{"formula": "Mn2SiBSe", "sg": "P-6m2", "case": "(10-13) surface", "xc": "ML-r2SCAN meta-GGA", "surface energy σ [J m⁻²]": 0.77}
{"formula": "cubic intermetallic Dy3Pt4Al13(1 1 0)", "sg": "Pm-3n", "xc": "ML-r2SCAN meta-GGA", "surface energy σ [J m⁻²]": 1.57}